Within ML-HSE, the point defect Au$_{Ba}$ in Hf$_{2}$Ba$_{2}$Si$_{3}$As$_{2}$S$_{9}$ (P$\bar{1}$) (remark: further charges may be stable) is found to have a (0/+1) level relative to the valence band maximum of 0.33 eV.
The point defect S$_{O}$ in WSrO$_{4}$ (P4/nbm) was studied in ML-r2SCAN with HSE06 band edges (remark: further charges may be stable), where its (0/+1) level relative to the valence band maximum equals 1.54 eV.
The point defect Te$_{Bi}$ in Hf$_{2}$RuSiBi$_{2}$ (I$\bar{4}$2d) was studied in ML-r2SCAN with HSE06 band edges (remark: further charges may be stable), where its (0/+1) level relative to the valence band maximum equals 0.68 eV.
The point defect N$_{O}$ in Ga$_{5}$Bi$_{3}$O$_{12}$ (Ia$\bar{3}$d) was studied in ML-r2SCAN with HSE06 band edges (remark: further charges may be stable), where its (0/+1) level relative to the valence band maximum equals 0.58 eV.
The point defect I$_{S}$ in C$_{14}$H$_{6}$S$_{4}$ (P$\bar{4}$2m) was studied in ML-HSE (remark: further charges may be stable), where its (0/+1) level relative to the valence band maximum equals 1.11 eV.
The point defect V$_{O}$ in WCrSr$_{2}$O$_{8}$ (I$\bar{4}$) was studied in ML-r2SCAN with HSE06 band edges (remark: further charges may be stable), where its (0/+1) level relative to the valence band maximum equals 3.17 eV.
Fe on Nb's site in Nb2Pd3Se8 (Pbam) was studied in ML-HSE (remark: further charges may be stable), where its (0/+1) level relative to the valence band maximum equals 0.06 eV.
Within ML-r2SCAN with HSE06 band edges, the point defect O$_{i}$ in AsPO$_{5}$ (P4$_{1}$2$_{1}$2) (remark: further charges may be stable) is found to have a (0/+1) level relative to the valence band maximum of 1.63 eV.
Within ML-HSE, the point defect Cl$_{O}$ in W$_{2}$HfO$_{8}$ (P2$_{1}$3) (remark: further charges may be stable) is found to have a (0/+1) level relative to the valence band maximum of 3.87 eV.
Within ML-DD-RSH-CAM, Cr on Mg's site in CuMg2AlSe4 (I-42m) (remark: further charges may be stable) is found to have a (0/+1) level relative to the valence band maximum of 0.99 eV.
The point defect V$_{Ru}$ in TiAs$_{8}$Ru$_{7}$S$_{8}$ (P6$_{3}$) was studied in ML-r2SCAN with HSE06 band edges (remark: further charges may be stable), where its (0/+1) level relative to the valence band maximum equals 0.43 eV.
The point defect H$_{i}$ in SnLa$_{2}$O$_{5}$ (C2/c) was studied in ML-HSE (remark: further charges may be stable), where its (0/+1) level relative to the valence band maximum equals 3.90 eV.
The point defect In_{Be} in Ag2BeSe2SiTe2 (C2) was studied in ML-DD-RSH-CAM (remark: further charges may be stable), where its (0/+1) level relative to the valence band maximum equals 1.68 eV.
Within ML-HSE, the point defect O$_{i}$ in VGaO$_{4}$ (P6$_{3}$/mmc) (remark: further charges may be stable) is found to have a (0/+1) level relative to the valence band maximum of 1.61 eV.
Within ML-DD-RSH-CAM, the point defect Sb$_{Ge}$ in GeS$_{2}$ (I$\bar{4}$2d) (remark: further charges may be stable) is found to have a (0/+1) level relative to the valence band maximum of 2.30 eV.
Within ML-HSE, the point defect As$_{S}$ in Zn$_{2}$P$_{2}$S$_{6}$ (C2/m) (remark: further charges may be stable) is found to have a (0/+1) level relative to the valence band maximum of 0.78 eV.
The point defect Eu$_{Cd}$ in ZnCdSe$_{2}$ (I$\bar{4}$2d) was studied in ML-r2SCAN+rVV10 with HSE06 band edges (remark: further charges may be stable), where its (0/+1) level relative to the valence band maximum equals 0.52 eV.
Within ML-r2SCAN with HSE06 band edges, the point defect Y$_{Sr}$ in SrZrAs$_{2}$O$_{8}$ (P$\bar{1}$) (remark: further charges may be stable) is found to have a (0/+1) level relative to the valence band maximum of 4.26 eV.
Sn vacancy in Cs2SnAs2Se6 (P-3) was studied in ML-HSE (remark: further charges may be stable), where its (0/+1) level relative to the valence band maximum equals 0.56 eV.
Within ML-r2SCAN with HSE06 band edges, the point defect In$_{Sn}$ in SnGeO$_{4}$ (I4$_{1}$md) (remark: further charges may be stable) is found to have a (0/+1) level relative to the valence band maximum of 0.17 eV.
Within ML-r2SCAN+rVV10 with HSE06 band edges, Se on As's site in SrGe2As2 (P42mc) (remark: further charges may be stable) is found to have a (0/+1) level relative to the valence band maximum of 0.61 eV.
Within ML-HSE, a Dy dopant on a Ge site in tetragonal Sr$_{2}$MgGe$_{2}$O$_{7}$ (P$\bar{4}$2$_{1}$m) (remark: further charges may be stable; 4f levels left out) is found to have a (0/+1) level relative to the valence band maximum of 1.11 eV.
Interstitial Co in ScAl2In2CoF18 (R-3) was studied in ML-r2SCAN with HSE06 band edges (remark: further charges may be stable), where its (0/+1) level relative to the valence band maximum equals 4.51 eV.
Within ML-HSE, the point defect Li$_{i}$ in Mg$_{3}$P$_{2}$ (Ia$\bar{3}$) (remark: further charges may be stable) is found to have a (0/+1) level relative to the valence band maximum of 2.25 eV.